Calculated results with some random noise added

* monoclinic HfO2 [P21/c], nitrogen on the oxygen site paired with silicon substituting for hafnium: approximate HSE06 (remark: N_O–Si_Hf(+5) can rearrange into a lower defect; the host may rearrange around N_O(+6); N_O(+6) may not be converged) binding energy when E_F lies at the host's own trapped hole's level 1.46 eV